Mn$_7$VTe$_2$Pt (space group C2/m) / ML-r²SCAN / estimated E$_{gap}$ 0.00 eV
(10$\bar{1}$0)-oriented Zr$_6$SbC$_{11}$ surface (space group P$\bar{6}$2m) / ML-r²SCAN / workfunction 3.61 eV